Approximate values from a learned model for real and hypothetical materials

ML-DFT-r2SCAN predicts that KNbO3 (space group Pm-3m) (remark: without LO-TO splitting) has a highest zone-center phonon frequency of 490 cm⁻¹.